ML-hybrid DFT (HSE06) predicts that Na2NbTe6 (R3m) has an estimated bandgap energy of 0.04 eV. an ML model of a dielectric-dependent hybrid + SOC predicts that SrHf0.5Ti0.5O3/CaZrO3 on SrTiO3(001) (remark: this method failed a lab check) has a ΔEv (SrHf0.5Ti0.5O3 relative to CaZrO3) of 0.22 eV. ML-DFT (r2SCAN) gives a-Ge0.19Te0.2Se0.06S0.55 (remark: a learned potential made the glass) a static relative permittivity of 9.2. ML-DFT (r2SCAN) predicts that MgGa2Nb4O10 (Pnnm) (temperature: 300) has a direction-averaged phonon thermal conductivity of the isotopically pure crystal at 300 K from the Boltzmann transport equation with r2SCAN of 17.1 W/mK. ML-DFT (r2SCAN) predicts that Ca9Th2Ga3P13N8 (P1) has a hole effective mass mp* of 0.99 m_0. ML-DFT (r2SCAN) predicts that ScGaSi2(061) surface (Cmcm) has an E_vac − EF of 4.22 eV. ML-DFT (r2SCAN) gives a dilute Nb solute in Ti (P6/mmm) a solution enthalpy referenced to the pure solute element of 0.39 eV. ML-HSE06 + SOC predicts that the AlAs/In0.375Al0.3125Ga0.3125As interface, (110) orientation, at the in-plane lattice constant of Zn0.8125Cd0.1875S (remark: this method failed a lab check) has a ΔEc (In0.375Al0.3125Ga0.3125As relative to AlAs) of 0.04 eV. ML-r2SCAN with HSE06's shift gives a-Hf0.49Ti0.47Si0.04O2 (remark: a learned potential made the glass; this method failed a lab check) an estimated optical gap E_opt from Tauc extrapolation of 4.21 eV. ML-r2SCAN+D4 gives BaMg3Se2S2 (Pc) an incompressibility of 42.8 GPa. ML-HSE06 + SOC predicts that the In0.1875Al0.125Ga0.6875As/AlPSb (Sb content 37.5%) interface, (110) orientation, at the in-plane lattice constant of GaAs (remark: this method failed a lab check) has a ΔEv (In0.1875Al0.125Ga0.6875As relative to AlP0.625Sb0.375) of 0.10 eV. ML-DFT (r2SCAN) gives a neutral missing Te atom in Ca4GeTe2 (Cc) (μ_Te at the Te-rich limit) a defect formation energy of 4.34 eV.